Estimates for ideal, clean interfaces

Tb(10-10)/Mg(0001) junction by ML-estimated r2SCAN+rVV10 -> work of separation per unit area 1.7 J/m2
Li(110)/CoB(210) junction by ML-estimated r2SCAN+rVV10 -> work of separation per unit area 2.6 J/m2